Neural-network predictions for known or invented materials (not first-principles results).

1. tetragonal Ge1 H2 Lu2 (I4/mmm, #139): ML-r2SCAN meta-GGA cohesive energy 4.21 eV/atom
2. tetragonal O4 Sn1 Ti1 (I-4m2, #119): ML-r2SCAN meta-GGA cohesive energy 5.74 eV/atom
3. Ac3LuO6 (P21/c): ML-r2SCAN meta-GGA cohesive energy 6.86 eV/atom
4. tetragonal Ir15 La1 Mo4 (P4/mmm, #123): ML-r2SCAN meta-GGA cohesive energy 7.00 eV/atom
5. monoclinic Si5 Ti1 (P2/c, #13): ML-r2SCAN meta-GGA cohesive energy 4.77 eV/atom
6. cubic O3 Pd1 Sr1 (Pm-3m, #221): ML-r2SCAN meta-GGA cohesive energy 4.39 eV/atom
7. cubic S4 Sb3 (Pm-3n, #223): ML-r2SCAN meta-GGA cohesive energy 2.87 eV/atom
8. rhombohedral Am1 Cs1 S2 (R-3m, #166): ML-r2SCAN+rVV10 cohesive energy 4.30 eV/atom